Machine-learning estimates, not calculations

formula, space group, case, theory, remark, result
diamond cubic Si, -, Cr_{i}–O_{i}, estimated HSE06, shallow levels aren't counted, transition level ε(+/0) measured from the VBM 1.13 eV
wurtzite ZnO, P63mc, F on O's site next to interstitial Ni, estimated HSE06, shallow levels aren't counted, transition level ε(2+/+) measured from the VBM 1.58 eV
zinc-blende GaP, F-43m, Sn on Ga's site next to Sn on Ga's site, estimated HSE06, shallow levels aren't counted, transition level ε(2+/+) measured from the VBM 2.23 eV
sinoite (Si2N2O), -, Al_{Si}–Zr_{Si}, surrogate HSE06, shallow levels aren't counted, transition level ε(2-/3-) measured from the VBM 6.4 eV
3C-SiC, F-43m, Cr_{i}–Cr_{i}, ML-estimated HSE06, shallow levels aren't counted, transition level ε(2+/+) measured from the VBM 1.46 eV
2H-MoS2, -, Si_{Mo}–Ti_{Mo}, surrogate HSE06, shallow levels aren't counted, transition level ε(-/2-) measured from the VBM 0.59 eV
monoclinic ZrO2, -, Zr-site Ca neighboring interstitial vanadium, estimated HSE06, shallow levels aren't counted, transition level ε(+/0) measured from the VBM 2.77 eV
beta-Ga2O3, C2/m, Fe_{Ga}–Re_{Ga}, ML-predicted HSE06, shallow levels aren't counted, transition level ε(2+/+) measured from the VBM 2.38 eV
ceria (CeO2), Fm-3m, O-site C neighboring interstitial vanadium, estimated HSE06, shallow levels aren't counted, transition level ε(2+/+) measured from the VBM 2.17 eV
fluorite CaF2, -, P_{F}–Y_{Ca}, estimated HSE06, shallow levels aren't counted, transition level ε(+/0) measured from the VBM 4.39 eV
wurtzite AlN, P63mc, Mg_{Al}–Sr_{Al}, estimated HSE06, shallow levels aren't counted, transition level ε(-/2-) measured from the VBM 2.03 eV
α-Al2O3, R-3c, Ca on Al's site next to interstitial O, ML-HSE06, shallow levels aren't counted, transition level ε(+/0) measured from the VBM 0.91 eV
alpha-quartz SiO2, P3221, Be on Si's site next to Zr on Si's site, surrogate HSE06, shallow levels aren't counted, transition level ε(-/2-) measured from the VBM 3.33 eV
wurtzite GaN, P63mc, S on N's site next to a vacancy of N, estimated HSE06, shallow levels aren't counted, transition level ε(2+/+) measured from the VBM 2.43 eV
cassiterite (SnO2), -, Ca_{Sn}–Mg_{Sn}, ML-estimated HSE06, shallow levels aren't counted, transition level ε(0/-) measured from the VBM 1.15 eV
rutile (TiO2), -, B_{Ti}–Mg_{Ti}, estimated HSE06, shallow levels aren't counted, transition level ε(+/0) measured from the VBM 0.46 eV
2H-WSe2, P63/mmc, As_{W}–V_{Se}, estimated HSE06, shallow levels aren't counted, transition level ε(0/-) measured from the VBM 0.51 eV
hexagonal La2O3, P-3m1, N_{O}–W_{La}, surrogate HSE06, shallow levels aren't counted, transition level ε(7+/5+) measured from the VBM 1.18 eV
hafnon (HfSiO4), -, Ti_{Si}–Co_{i}, ML-predicted HSE06, shallow levels aren't counted, transition level ε(0/-) measured from the VBM 5.72 eV
bixbyite In2O3, Ia-3, La_{In}–O_{i}, ML-predicted HSE06, shallow levels aren't counted, transition level ε(+/0) measured from the VBM 1.01 eV
C-type Y2O3, -, Nb_{Y}–S_{O}, ML-HSE06, shallow levels aren't counted, transition level ε(-/2-) measured from the VBM 5.61 eV
monoclinic HfO2, -, F_{i}–K_{i}, ML-estimated HSE06, shallow levels aren't counted, transition level ε(+/0) measured from the VBM 1.03 eV
β-Si3N4, P63/m, O_{N}–Na_{i}, ML-predicted HSE06, shallow levels aren't counted, transition level ε(2+/0) measured from the VBM 2.8 eV
antiferrodistortive SrTiO3, -, Be_{i}–Fe_{i}, ML-predicted HSE06, shallow levels aren't counted, transition level ε(5+/4+) measured from the VBM 0.95 eV